Surrogate-model predictions

Calculations on interstitial Co next to interstitial Li in monoclinic HfO2 with estimated HSE06 (remark: shallow levels aren't counted) yield a transition level above valence band (+4/+3) of 1.2 eV.
With ML-estimated HSE06, we obtain for a single C atom replacing Si and the Mn_i defect on neighbouring sites in silicon (remark: shallow levels aren't counted) a location of ε(+1/0) above the valence band edge of 0.84 eV.
Calculations on the Y_C-C_i complex in 4H-SiC with ML-HSE06 (remark: shallow levels aren't counted) yield an energy of the +1/0 transition above the valence band top of 1.89 eV.